Surrogate-model predictions

Compound; Symmetry; Case; Functional; Result
hafnium dioxide (HfO₂); #29; complex of a substitutional Al impurity at the Hf site and a Hf vacancy (Al_Hf–V_Hf); ML-DFT-HSE06; binding energy for neutral defects (isolated defects minus complex) 1.16 eV
zinc monoxide (ZnO); -; complex of a substitutional Hf impurity at the Zn site and a substitutional S impurity at the O site (Hf_Zn–S_O); ML-estimated DFT-HSE06; binding energy for EF at the CBM (isolated defects minus complex) -0.25 eV